Learned estimates of DFT results for materials that may not exist (not calculations)

| compound | symmetry | functional | mean electron mass [m_e] |
|---|---|---|---|
| triclinic C₁₈H₁₀Cl₈CuTe₄P₂S₂ | P-1, #2 | ML-r2SCAN+rVV10 | 8.3 |
| tetragonal BaNH | I4mm, #107 | ML-DFT-r2SCAN | 0.54 |
| tetragonal BaBe₈As₂P₄ | I-4m2, #119 | ML-r2SCAN+rVV10 | 0.38 |
| triclinic C₁₀H₇Cl₃N₂O | P-1, #2 | ML-r2SCAN+rVV10 | 5.6 |
| Ca2AlPO6 | Fmm2 | ML-DFT-r2SCAN | 0.51 |
| monoclinic BrBS₂ | P2₁, #4 | ML-DFT-r2SCAN | 1.81 |
| monoclinic GdScCoWO₆ | P2₁, #4 | ML-r2SCAN+U | 12.7 |
| triclinic Ge₄H₁₇N₈O₃F | P-1, #2 | ML-r2SCAN+rVV10 | 0.52 |
| trigonal Cr₆Ga₂Co₄PbO₂₇ | P-3m1, #164 | ML-r2SCAN+U | 6.9 |
| ZrO(CO3) | Pnma | ML-DFT-r2SCAN | 2.23 |
| monoclinic AlV₃ZnNi₄O₁₂ | C2/m, #12 | ML-r2SCAN+U | 6.5 |
| Ba2SrF6 | Immm | ML-DFT-r2SCAN | 0.56 |
| monoclinic CsHICl | C2/m, #12 | ML-r2SCAN+rVV10 | 0.44 |
| orthorhombic Ga₃Ag₃Te₆WS₄ | C222₁, #20 | ML-r2SCAN+rVV10 | 0.78 |
| HfTiO4 | Pnc2 | ML-DFT-r2SCAN | 4.9 |
| orthorhombic Ce₃RuO₄Cl₄ | Pmm2, #25 | ML-r2SCAN+U | 8.9 |
| monoclinic Rb₂KPuCl₆ | P2₁/c, #14 | ML-r2SCAN+U+rVV10 | 47 |
| triclinic C₁₈H₂₀Sc₂N₈ | P-1, #2 | ML-r2SCAN+rVV10 | 6.8 |
| rhombohedral LuYO₃ | R-3c, #167 | ML-DFT-r2SCAN | 0.48 |
| triclinic C₁₃H₁₁BrF₃NO₂ | P-1, #2 | ML-r2SCAN+rVV10 | 7.4 |
| La4N2Te2S | C2/m | ML-r2SCAN+rVV10 | 0.83 |
| orthorhombic BaPb₃Se₄ | Cmmm, #65 | ML-r2SCAN+rVV10 | 0.184 |
| monoclinic LiCr₂F₆ | Pc, #7 | ML-r2SCAN+U | 11.9 |
| Cu4H4N4Cl2 | P21/c | ML-r2SCAN+rVV10 | 2.55 |
| tetragonal PdCrTaO₆ | P4₂nm, #102 | ML-r2SCAN+U | 1.04 |
| Mg3TaWCN7 | I-42m | ML-r2SCAN+rVV10 | 1.03 |
| cubic HfTiH₃₀C₃₀ | P-43m, #215 | ML-r2SCAN+rVV10 | 11.3 |
| AgIn3Te5 | R3 | ML-DFT-HSE06 | 0.152 |
| monoclinic Cs₂La₃Np₂CBr₁₇ | C2/c, #15 | ML-r2SCAN+rVV10 | 30 |
| trigonal InSb(TeO₄)₂ | P-3, #147 | ML-DFT-r2SCAN | 1.01 |
| triclinic Fr₈KLi₇Zn₈Se₁₄S₂ | P-1, #2 | ML-r2SCAN+rVV10 | 0.256 |
| monoclinic Tl₆Cd₂Br₃Cl₇ | Pm, #6 | ML-r2SCAN+rVV10 | 0.64 |